Estimates, from a fitted model

# ML-estimated C_12 [gigapascals]; ML-estimated Debye temperature θ_D [K]; ML-estimated thermal conductivity [W/m·K]; ML-estimated linear thermal expansion coefficient [10⁻⁶/K]; ML-estimated shear modulus μ [GPa]
Ca0.09Zn2.91N2: 106, 438, 5.4, 13.7, 63
GeRh3: 184, 343, 12.2, 10.7, 80
Fe0.9Mn0.1: 104, 437, 35.7, 12.3, 78
ZnGeF6: 11.0, 370, 4.56, 21.4, 31
Ni0.49Sn0.51: 114, 306, 66, 12.9, 51
MgSn: 31.7, 224, 61, 24.0, 16
YbNi2B2O: 118, 410, 14.4, 10.1, 80
CeAl5Ir: 45.7, 381, 17.1, 11.6, 67